Rough figures, taken from calculations and perturbed at random.

According to approximate r²SCAN, the segregation energy E_seg from the In0.5Ga0.5P interior for Sc in place of Ga or In at the interface of In0.5Ga0.5P on GaAs(001) (0.78×10¹⁴ per cm²) equals 0.10 eV.
Next is the Mo Σ5(210) GB with one vacancy at its large-volume site and another at its small-volume site, where approximate LDA (VASP, on a learned potential's structure, relaxed ang: 5) puts the segregation energy per point defect at -2.5 eV.
The metastable transition level ε(0/+) measured from the VBM that approximate r²SCAN assigns to the P_Te–As_Te pair in cadmium(II) telluride (remark: a lower state of As_Te–P_Te(+1) may be missing) is 0.1 eV.
System: an interfacial Ga_Ge or Ga_Si defect in the Ge/Si(001) heterostructure (impurity sheet density 1.69×10¹⁴ cm⁻²); functional: approximate r²SCAN; energy change on moving the impurity from the main interface site to a substitutional site in the third atomic layer of Si: about 0.4 eV.
Approximate r²SCAN predicts the ΔE vs. main interface site (Si site, atomic layer 1 of Si) for an interfacial Pb_Ge or Pb_Si defect in the Ge/Si(110) heterostructure (impurity sheet density 1.59×10¹⁴ cm⁻²) to be -0.01 eV.
